These calculated values have been blurred a little, so none is exact

Formula  Space group  Case  Functional  Transition level above valence band (+1/0) [eV]
wurtzite GaN  P63mc  Ca on Ga's site next to S on N's site  approximate HSE06  0.23